Calculated results with some random noise added

| Compound | Case | Functional | Acceptor ionization energy (0/1−) [eV] |
|---|---|---|---|
| α-quartz silicon dioxide | Ge_{Si} | approximate HSE | 7.34 |